A fitted model's guesses for materials that may not exist (not first-principles results).

With ML-r2SCAN+rVV10, we obtain for a-In24.6Sn7Zn4.7Si2.7O61 (remark: a learned potential made the glass) a ΔEf of -1.85 eV per atom.
Calculations on Mg5Al3 (space group C2/m) with ML-DFT-r2SCAN yield a formation energy of 0.02 eV per atom.
With ML-r2SCAN+rVV10 on a learned potential's paths, we obtain for S interstitial migration in ordered MgSe0.5S0.5 (space group Cc, #9) (path: the easiest) an activation barrier for hopping of 0.55 eV.
With ML-r2SCAN with HSE06 band edges, we obtain for interstitial H in Ba(BF4)2 (space group C2/m) (in the growth that favours it most) (remark: further charges may be stable) a midgap formation energy of 1.45 eV.
Calculations on gallium iron copper oxide (Ga2Fe4Cu9O18) (space group I4/mmm, #139) with ML-DFT-r2SCAN yield a predicted band gap of 0.42 eV.
Calculations on Mo on Ga's site in NaHg2GaS4 (space group I-42m) with ML-r2SCAN with HSE06 band edges (remark: further charges may be stable) yield a charge-state transition level (0/+) referenced to the VBM of 1.48 eV.
With ML-DFT-r2SCAN, we obtain for amorphous Zr47Hf44Zn9 oxide (remark: a learned potential made the glass) a static dielectric constant ε0 of 21.4.
With ML-r2SCAN+rVV10, we obtain for ordered GeTe0.5Se0.5 (space group R3m, #160) (remark: without LO-TO splitting) a top zone-centre optical mode of 229 cm⁻¹.